Surrogate-model predictions

1. cuprite (Cu2O), Cu monovacancy in the first coordination shell of a single F atom replacing O: surrogate HSE06 binding energy associated with F_O(+1) + v_Cu(-1) → F_O–v_Cu(0) 1.35 eV
2. wurtzite BeO, As interstitial, q = 0: surrogate HSE06 activation energy for migration 1.15 eV
3. diamond, C at an interstitial site as a nearest neighbour of Li at an interstitial site: estimated HSE06 Fermi-level-dependent binding energy at mid-gap 2.63 eV
4. Si2N2O [Cmc21], 1NN complex of one S atom in place of a host O atom with substitutional W on the Si site: surrogate HSE06 binding energy with the Fermi level at the conduction band's bottom 0.63 eV
5. bixbyite In2O3, Ga in interstitial configuration, q = +1: ML-estimated r2SCAN migration enthalpy 0.97 eV
6. GeO2 [P42/mnm], Ga atom at an interstitial site [+3], rutile: ML-estimated HSE06 migration barrier 0.27 eV
7. zinc-blende GaAs [F-43m], Cd on Ga's site next to interstitial C: surrogate HSE06 equilibrium binding energy at the conduction band's bottom -0.01 eV
8. zinc-blende GaSb, Zr on Ga moving with a neighbouring V_Ga with charge -2: ML-predicted HSE06 migration energy 1.9 eV
9. HfZrO4 [Pc], W on Zr's site next to Zn on Zr's site, an ordered alloy: surrogate HSE06 association energy for W_Zr(+2) + Zn_Zr(-1) → W_Zr–Zn_Zr(+1) 0.7 eV
10. wurtzite ZnO, complex of a Cl_O substitution and a Mn_i interstitial: ML-HSE06 (remark: shallow levels aren't counted) thermodynamic charge transition level (+2/+1) from the valence band 1.52 eV
11. 2H-MoS2 [P63/mmc], O_S-N_i complex: ML-estimated HSE06 (remark: shallow levels aren't counted) transition level above valence band (+1/0) 0.68 eV
12. B1 MgO, interstitial F atom paired with a single Na interstitial at nearest-neighbour distance: ML-HSE06 Fermi-level-dependent binding energy at the valence band's top -0.12 eV